Re(0001) on W2B(101) (CuAl2 structure)
functional: ML-r²SCAN+rVV10
remark: this method failed a lab check
interfacial cleavage energy: 5.54 J/m2

largely disordered TaY/a-Al2O3 interface
functional: ML-r2SCAN
remark: a learned potential made the glass; this method failed a lab check
EWF: 3.33 eV